ML-r2SCAN with HSE06 band edges gives CuTe on ZnO(000$\bar{1}$) (remark: this method failed a lab check) an E$_c$ − E$_F$ at the interface of 1.35 eV.